Machine-learning estimates, not calculations

ML-estimated r²SCAN+rVV10 gives PtCoO2 (01-12) covered by Co2AlSi2 (0001) a work of separation W_sep of 2.3 J/m2.

ML-estimated r²SCAN+rVV10 gives barium orthoplumbate (110) covered by nickel chloride (0001) a work of separation W_sep of 0.3 J/m2.

ML-estimated r²SCAN+rVV10 gives the aluminum (111)/SrO-ended strontium titanate (001) interface (remark: this method failed a lab check: a work of adhesion's change between two substrates) a work of separation W_sep of 1.1 J/m2.

ML-estimated r²SCAN+rVV10 predicts that barium fluoride (110) covered by lanthanum chromite (100) has a work of separation W_sep of 0.9 J/m2.

ML-estimated r²SCAN+rVV10 gives diiron boride (101) covered by tantalum nitride (10-11) [P-6m2] a work of separation W_sep of 4.1 J/m2.

ML-estimated r²SCAN+rVV10 gives Fm-3m Rb2TeCl6(111) on P63mc InN(0001)A a work of separation W_sep of 0.7 J/m2.

ML-estimated r²SCAN+rVV10 predicts that Cu2CdSiTe4 (001) covered by platinum (100) (remark: this method failed a lab check: work of separation) has a work of separation W_sep of 2.3 J/m2.

ML-estimated r²SCAN+rVV10 predicts that hafnium carbide (100) covered by niobium gallium carbide (0001) has a work of separation W_sep of 3.6 J/m2.

ML-estimated r²SCAN+rVV10 predicts that palladium monogermanide (111) covered by CoPt (100) has a work of separation W_sep of 3.5 J/m2.

ML-estimated r²SCAN+rVV10 predicts that Ho2O2Se (0001) covered by bismuth (0001) (remark: this method failed a lab check: work of separation) has a work of separation W_sep of 0.3 J/m2.

ML-estimated r²SCAN+rVV10 predicts that gallium fluoride (10-14) covered by dicobalt silicide (001) (remark: this method failed a lab check: work of separation) has a work of separation W_sep of 1.1 J/m2.

ML-estimated r²SCAN+rVV10 gives V3Sb (111) covered by molybdenum (111) a work of separation W_sep of 4.9 J/m2.

ML-estimated r²SCAN+rVV10 predicts that Pnma PtSi(011) on Pm-3m BaNbO3(110) has a work of separation W_sep of 1.6 J/m2.

ML-estimated r²SCAN+rVV10 predicts that Ta(110) on Na2O(110) (antifluorite structure) (remark: this method failed a lab check: a work of adhesion's change between two substrates) has a work of separation W_sep of 1.9 J/m2.

ML-estimated r²SCAN+rVV10 gives Ba2HfS4 (001) covered by molybdenum diphosphide (010) (remark: this method failed a lab check: work of separation) a work of separation W_sep of 0.6 J/m2.

ML-estimated r²SCAN+rVV10 gives Fm-3m Ag(111) on P63/mcm Hf5Si3(0001) a work of separation W_sep of 2.8 J/m2.

ML-estimated r²SCAN+rVV10 gives aluminum diboride (0001) covered by TmTl (110) a work of separation W_sep of 2.8 J/m2.

ML-estimated r²SCAN+rVV10 predicts that dimolybdenum boride (211) covered by iron platinum (100) has a work of separation W_sep of 4.8 J/m2.

ML-estimated r²SCAN+rVV10 predicts that ZrCoBi (110) covered by calcium pyroniobate (110) has a work of separation W_sep of 1.1 J/m2.

ML-estimated r²SCAN+rVV10 predicts that niobium diarsenide (10-1) covered by CoPt (001) has a work of separation W_sep of 3 J/m2.

ML-estimated r²SCAN+rVV10 gives Pm-3m Cu3Au(111) on Fm-3m Li2Te(110) (remark: this method failed a lab check: work of separation) a work of separation W_sep of 1 J/m2.

ML-estimated r²SCAN+rVV10 predicts that tantalum (100) covered by Sc3InN (100) has a work of separation W_sep of 2.9 J/m2.

ML-estimated r²SCAN+rVV10 predicts that Zr2N2S (0001) covered by BaMg2P2 (0001) has a work of separation W_sep of 0.9 J/m2.

ML-estimated r²SCAN+rVV10 gives palladium (111) covered by titanium (0001) a work of separation W_sep of 5.7 J/m2.